These calculated values have been blurred a little, so none is exact

Compound, Symmetry, System, Method, Remark, Result
carbon, "Fd-3m, No. 227", "Cl diffusing interstitially, diamond-cubic, 1- charge state", approximate hybrid DFT (HSE06), "The program warned of excitonic_instability at the lowest form or on the highest hop, so an electronic state may not be the lowest; At the highest saddle the closed shell isn't the lowest electronic state; If the spin changes on the way, to 2 unpaired electrons, the barrier in r2SCAN could be as low as 2.56 eV; If the spin changes on the way, to 2 unpaired electrons, the barrier in HSE06 could be as low as 2.89 eV", migration barrier (in all three dimensions) 2.73 eV
baddeleyite-type hafnium oxide, -, O-site C adjacent to O-site C (C_O–C_O), approximate hybrid DFT (HSE06), C_O–C_O(+4) has rearranged away from the named sites; a level of C_O–C_O may be missing, binding energy (positive if they attract) (C_O(+1) + C_O(+3) → C_O–C_O(+4)) 4.16 eV
cubic yttrium oxide, "Ia-3, No. 206", O-site F adjacent to Y-site Al (F_O–Al_Y), approximate hybrid DFT (HSE06), -, binding energy (positive if they attract) (Fermi level at the conduction band's bottom) 0.57 eV
CaF2, Fm-3m, "S migration by the interstitial mechanism, fluorite-type, charge -2", approximate DFT (r2SCAN), "r2SCAN's barrier changed by -0.87 eV from the smaller supercell to the larger, so it may not be converged in the cell's size; In r2SCAN a form with the displaced host atom further from the guest, or the host further rearranged, lies up to 0.8 eV below the lowest compact form; The lowest form's or the saddle's largest moves, in the smaller cell and then in HSE06, add up to over 0.8 Å, so HSE06's value is less sure", migration barrier (within the (1 1 1) plane) 0.04 eV